Estimated by a model fitted to DFT

formula  space group  system  method  remark  result
alpha-Al2O3  R-3c, rhombohedral  fluorine at the oxygen position paired with tantalum at the aluminum position (F_O–Ta_Al)  ML-HSE06  -  binding energy Eb (positive if bound) for F_O¹⁺ + Ta_Al²⁺ → (F_O–Ta_Al)³⁺ -0.98 eV
HfO2  Pca21  Se on O's site next to interstitial C  estimated HSE06  -  binding energy Eb (positive if bound) for neutral defects 0.64 eV
4H-SiC  -  iodine at the silicon position paired with a sodium interstitial defect (I_Si–Na_i)  surrogate HSE06  shallow levels aren't counted  (1+/2+) defect level below the bottom of the conduction band 1.25 eV